Estimates from a network trained on simulations for possibly hypothetical materials

Co on 3C-SiC(001) by ML-r2SCAN with HSE06 band edges (remark: this method failed a lab check) → n-type barrier height 0.58 eV
ZrNi3 in contact with 4H-SiC(0001) by ML-r2SCAN with HSE06 band edges (remark: this method failed a lab check) → n-type barrier height 1.47 eV